ML-r2SCAN, from the Fermi surface predicts that Mg1 Pt9 V2 in Pmm2 has an average plasma frequency of 3.19 eV.